# Values estimated by a neural network for possibly hypothetical materials

Formula & Theory & Interface energy [J/m²] \\
\hline
NbIr$_3$/GaAs(110) contact & ML-r²SCAN & 1.21 \\
Mg$_5$Ga$_2$/InAs(001) contact & ML-r²SCAN & 0.00 \\
CuS on H-terminated diamond(110) & ML-r²SCAN & 0.02 \\
MoPt$_2$Si$_3$/4H-SiC(000$\bar{1}$) contact & ML-r²SCAN & 1.36 \\